Compound	Functional	ΔG_seg (bulk → GB) [eV]
Mn in Ta at 900 K	ML-r²SCAN	-0.69
Co(Tc) alloy at 850 K	ML-r²SCAN	-0.24
Li in W at 500 K	ML-r²SCAN	-0.84
Ti(P) alloy at 700 K	ML-r²SCAN	-0.67
Ca in Pd at 450 K	ML-r²SCAN	-0.63
W(Pd) alloy at 500 K	ML-r²SCAN	-1.52
Pd(Ge) alloy at 400 K	ML-r²SCAN	-0.63
Ag(Sr) alloy at 450 K	ML-r²SCAN	-0.97